Neural-network predictions.

With ML-DFT-r2SCAN, we obtain for LaSrIr4 (I4/mmm) a cohesive energy with spin-orbit coupling of 5.76 eV/atom.
Calculations on Hf4Ge2AsS (P-6m2) with ML-DFT-r2SCAN yield a cohesive energy with spin-orbit coupling of 5.73 eV/atom.
Calculations on Ba2Pb2EuCu3O8 (P4/mmm) with ML-DFT-r2SCAN yield a cohesive energy with spin-orbit coupling of 4.55 eV/atom.
Calculations on Ba3Nb5O15 (P4/mbm) with ML-DFT-r2SCAN yield a cohesive energy with spin-orbit coupling of 6.64 eV/atom.
With ML-DFT-r2SCAN, we obtain for KRb3Li2Pb2 (Pm) a cohesive energy with spin-orbit coupling of 1.68 eV/atom.
With ML-r²SCAN+rVV10, we obtain for MnTeSe (P3m1) a cohesive energy with spin-orbit coupling of 3.35 eV/atom.
Calculations on YCuZrS4 (Imma) with ML-DFT-r2SCAN yield a cohesive energy with spin-orbit coupling of 5.27 eV/atom.
With ML-r²SCAN+rVV10, we obtain for Ba5Bi7As3 (C2) a cohesive energy with spin-orbit coupling of 3.13 eV/atom.
With ML-DFT-r2SCAN, we obtain for MgIrCu4 (Cmmm) a cohesive energy with spin-orbit coupling of 4.02 eV/atom.
With ML-DFT-r2SCAN, we obtain for Mn2ClPtC (P4/mmm) a cohesive energy with spin-orbit coupling of 4.52 eV/atom.
Calculations on Pt5GaSb (P4/mmm) with ML-DFT-r2SCAN yield a cohesive energy with spin-orbit coupling of 4.81 eV/atom.
With ML-DFT-r2SCAN, we obtain for Hf2Pt4Ge3Bi (P-4m2) a cohesive energy with spin-orbit coupling of 5.15 eV/atom.
With ML-DFT-r2SCAN, we obtain for VNi4Sb (F-43m) a cohesive energy with spin-orbit coupling of 4.35 eV/atom.
Calculations on CoGaTaS5 (P63mc) with ML-r²SCAN+rVV10 yield a cohesive energy with spin-orbit coupling of 4.69 eV/atom.
Calculations on Er5Al2Sn3Rh10 (I4/mmm) with ML-DFT-r2SCAN yield a cohesive energy with spin-orbit coupling of 5.42 eV/atom.
With ML-r²SCAN+rVV10, we obtain for ReMoS4 (Cmm2) a cohesive energy with spin-orbit coupling of 5.16 eV/atom.